Surrogate-model predictions for known or invented materials.

AgDySrTe3 (C2/m)
functional: ML-HSE06
high-frequency dielectric constant: 7.80

MgMoO4(110)/MnO2(100) heterostructure
functional: ML-r2SCAN+rVV10 with HSE06 band edges
VBM of MgMoO4 relative to MnO2: -0.27 eV

Mo3InBa3N5O3 (Pmm2)
functional: ML-r²SCAN
elastic shear modulus: 68 GPa

TiSi2(010) (Cmcm) on a BiCuS2(001) substrate
functional: ML-r2SCAN+rVV10
remark: this method failed a lab check
interface separation energy: 1.86 J m-2

Hg0.4375Cd0.5625Te/InSb on CdTe(001)
functional: ML-HSE06 + SOC
remark: this method failed a lab check
VBM of Hg0.4375Cd0.5625Te relative to InSb: -0.39 eV

InMg2SbN4 (Pmn2_1), C substituting for N (C_N)
functional: ML-r2SCAN with HSE06 band edges
remark: further charges may be stable
(0/-) CTL above the VBM: 1.78 eV

GaAsSb (Sb fraction 0.625)–In0.4375Al0.5625As0.4375Sb0.5625 heterointerface, coherently strained to (001)-oriented InP
functional: ML-HSE06 + SOC
remark: this method failed a lab check
VBM of GaAs0.375Sb0.625 relative to In0.4375Al0.5625As0.4375Sb0.5625: 0.16 eV

Bi3YTe6 (P2_1/m), Sr substituting for Y (Sr_Y), in the growth environment that most promotes this defect
functional: ML-r2SCAN+rVV10 with HSE06 band edges
remark: further charges may be stable
defect formation enthalpy with the Fermi energy at midgap: 0.13 eV

amorphous As17Ge27Se33Te23
functional: an ML model of a learned potential
mass density: 4.66 g/cc

Zn8Mg5 (I-43m)
functional: ML-r²SCAN
resistivity ρ at 300 K: 11.2 uOhm cm

ScPr2Sb (I-4), (101) surface
functional: ML-r²SCAN
surface formation energy: 0.94 J m-2

Pm(0001) on a CoSi2(111) substrate
functional: ML-r2SCAN+rVV10
remark: this method failed a lab check
interface separation energy: 3.48 J m-2

VLiSi2O6 (C2/c), migration of the Li interstitial, ion charge: 1, path: the easiest
functional: ML-HSE06 on a learned potential's paths
migration energy barrier: 0.57 eV

amorphous Se93La7 oxide
functional: ML-HSE06
remark: a learned potential made the glass
predicted band gap (tail states included): 4.25 eV

double-layer NiO
functional: ML-r2SCAN+rVV10
remark: this method failed a lab check
separation work: 0.503 J m-2

ordered Cs0.5K0.5BBr4 (P-3)
functional: ML-r2SCAN+rVV10
bulk elastic modulus: 12.0 GPa